Estimates from a network trained on simulations for possibly hypothetical materials (not simulated directly).

Hf5Nb3NiC6 (space group Immm); ML-PBEsol; resistivity ρ at 300 K: 32.7 μΩ-cm
U$_{2}$VTe$_{4}$ (space group No. 12); ML-PBEsol; resistivity ρ at 300 K: 162 μΩ-cm
Ca$_{3}$NpHf$_{2}$N$_{6}$ (space group No. 12); ML-r2SCAN; resistivity ρ at 300 K: 57 μΩ-cm
ScAs (space group P63/mmc); ML-r2SCAN; resistivity ρ at 300 K: 27.0 μΩ-cm
Ca2Sn8Bi2As9 (space group R-3m); ML-r2SCAN; resistivity ρ at 300 K: 85 μΩ-cm
Na$_{3}$Cu$_{2}$ (space group No. 136); ML-r2SCAN; resistivity ρ at 300 K: 14.8 μΩ-cm
Sc$_{6}$NiN$_{4}$ (space group No. 139); ML-r2SCAN; resistivity ρ at 300 K: 21.0 μΩ-cm
Li$_{2}$IrIn (space group No. 216); ML-r2SCAN; resistivity ρ at 300 K: 10.1 μΩ-cm
Sc2VB6 (space group P6/mmm); ML-r2SCAN; resistivity ρ at 300 K: 13.2 μΩ-cm
AlTi$_{4}$N$_{3}$ (space group No. 194); ML-r2SCAN; resistivity ρ at 300 K: 48 μΩ-cm
Pr$_{2}$C$_{2}$Te (space group No. 15); ML-r2SCAN; resistivity ρ at 300 K: 76 μΩ-cm
FeEr3Si2 (space group Pbcn); ML-r2SCAN; resistivity ρ at 300 K: 174 μΩ-cm
Na2Zr9Fe3Pb (space group Cmcm); ML-PBEsol; resistivity ρ at 300 K: 105 μΩ-cm
Ti$_{2}$SiC (space group No. 194); ML-r2SCAN; resistivity ρ at 300 K: 15.6 μΩ-cm
MnNi$_{5}$ (space group No. 123); ML-PBEsol+SOC; resistivity ρ at 300 K: 4.7 μΩ-cm
K6Li6P9W4O38 (space group P63mc); ML-r2SCAN; resistivity ρ at 300 K: 110 μΩ-cm